ML estimates for known or invented materials.

Ca4TiSn3O12 (R3c)
functional: ML-r²SCANh
estimated band gap: 4.7 eV

GaS monolayer in contact with Al (100)
functional: ML-r²SCAN+rVV10 with HSE06 band edges
remark: this method failed a lab check
n-SBH: 0.8 eV

MnFeN2 (P-62m)
functional: ML-r²SCAN, quasi-harmonic to first order
r2SCAN-calculated average linear thermal expansivity at T = 300 K: 5 ×10⁻⁶ K⁻¹

YBiS3 (C2/m), Mg_Bi defect
functional: ML-HSE06
remark: further charges may be stable
acceptor ionization energy (0/1-): 0.2 eV

In32P31N (P-43m)
functional: ML-r2SCAN
shear modulus G: 34 GPa

KNaInNbO5 (P4/nmm)
functional: ML-HSE06
static dielectric constant: 12

amorphous Ti54Sb38Y8 oxide
functional: an ML model of a learned potential
mass density ρm: 4.5 g cm⁻³

ThRhSb (Pnma)
functional: ML-r2SCAN
bare plasma frequency ωpl: 1.9 eV